A fitted model's guesses for real and hypothetical materials:

## Na2TaWO6 (space group R-3)
ML-r2SCAN results
resistivity ρ at 300 K: 15.7 μΩ·cm